{"compound": "orthorhombic CoBiS₃", "space_group": "#62", "method": "ML-r2SCAN meta-GGA", "F_vib(1000 K) [meV per atom]": -345}
{"compound": "tetragonal TcLi₃C₂O₂Cl₂", "space_group": "#141", "method": "ML-r²SCAN+rVV10", "F_vib(1000 K) [meV per atom]": -235}
{"compound": "hexagonal Ga₂Mg", "space_group": "#194", "method": "ML-r2SCAN meta-GGA", "F_vib(1000 K) [meV per atom]": -438}
{"compound": "Ni2MnSbO6", "space_group": "P1", "method": "ML-r²SCAN+U", "F_vib(1000 K) [meV per atom]": -190}
{"compound": "triclinic Li₂WO₄ (lithium tungstate)", "space_group": "#1", "method": "ML-r2SCAN meta-GGA", "F_vib(1000 K) [meV per atom]": -191}
{"compound": "rhombohedral SrSnCl₆", "space_group": "#148", "method": "ML-r2SCAN meta-GGA", "F_vib(1000 K) [meV per atom]": -441}
{"compound": "Sb8Se9", "space_group": "R-3m", "method": "ML-r²SCAN+rVV10", "F_vib(1000 K) [meV per atom]": -514}
{"compound": "orthorhombic Sn(SCN)F", "space_group": "#62", "method": "ML-r²SCAN+rVV10", "F_vib(1000 K) [meV per atom]": -320}
{"compound": "tetragonal CdNiTeO₅", "space_group": "#85", "method": "ML-r2SCAN meta-GGA", "F_vib(1000 K) [meV per atom]": -220}
{"compound": "Rb9Ti24C3N37F4", "space_group": "Pmm2", "method": "ML-r2SCAN meta-GGA", "F_vib(1000 K) [meV per atom]": -210}
{"compound": "monoclinic C₁₀H₈N₂O₂", "space_group": "#15", "method": "ML-r2SCAN meta-GGA", "F_vib(1000 K) [meV per atom]": 44}
{"compound": "trigonal CsLiPH", "space_group": "#156", "method": "ML-r²SCAN+rVV10", "F_vib(1000 K) [meV per atom]": -304}
{"compound": "trigonal TaNbGaB", "space_group": "#164", "method": "ML-r2SCAN meta-GGA", "F_vib(1000 K) [meV per atom]": -293}
{"compound": "orthorhombic Ba₃LaSi₄", "space_group": "#25", "method": "ML-r2SCAN meta-GGA", "F_vib(1000 K) [meV per atom]": -437}
{"compound": "SnS", "space_group": "Fm-3m", "method": "ML-r²SCAN+rVV10", "F_vib(1000 K) [meV per atom]": -488}
{"compound": "orthorhombic Hf₃Mg₂Hg₃Po₂Se₁₅", "space_group": "#62", "method": "ML-r2SCAN meta-GGA", "F_vib(1000 K) [meV per atom]": -484}